Within ML-r2SCAN meta-GGA, cubic Mo4BS8 [F-43m, No. 216] is found to have an ωp of 1.21 eV. Within ML-r2SCAN meta-GGA, orthorhombic SrLaFe10 [Pmmm, No. 47] is found to have an ωp of 3.48 eV. Zr3MnNi8P5 [P31m] was studied in ML-r2SCAN meta-GGA, where its ωp equals 1.71 eV. Within ML-r2SCAN meta-GGA, tetragonal BaNiSn3 [I4mm, No. 107] is found to have an ωp of 4.07 eV. tetragonal Ca4InSb [P4/mmm, No. 123] was studied in ML-r2SCAN meta-GGA, where its ωp equals 1.28 eV. trigonal InHf2ZrS6 [P-31m, No. 162] was studied in ML-r2SCAN+rVV10, where its ωp equals 2.36 eV. monoclinic Ta3Al6Cu4Pd4 [P2/m, No. 10] was studied in ML-r2SCAN meta-GGA, where its ωp equals 3.39 eV. Within ML-r2SCAN meta-GGA, hexagonal Y3Sc3Al6Sn4Au2 [P-62m, No. 189] is found to have an ωp of 2.81 eV. Within ML-r2SCAN meta-GGA, Ti2FeNi [Fm-3m] is found to have an ωp of 4.60 eV. Within ML-r2SCAN meta-GGA, Ca6Zn5Ge [Cm] is found to have an ωp of 2.84 eV. Within ML-r2SCAN meta-GGA, NiTe [C2/m] is found to have an ωp of 4.02 eV. orthorhombic Tm3Pd4Bi4 [Immm, No. 71] was studied in ML-r2SCAN meta-GGA, where its ωp equals 2.80 eV. Within ML-r2SCAN meta-GGA, trigonal Ti2V5W5 [P3m1, No. 156] is found to have an ωp of 4.12 eV. Within ML-r2SCAN meta-GGA, BaTa7O9 [P4/mmm] is found to have an ωp of 3.06 eV. Within ML-r2SCAN meta-GGA, orthorhombic Mo3IrSi3 [Cmcm, No. 63] is found to have an ωp of 2.81 eV. Within ML-r2SCAN meta-GGA, tetragonal Zr3Ru5B2 [P4/mbm, No. 127] is found to have an ωp of 3.32 eV.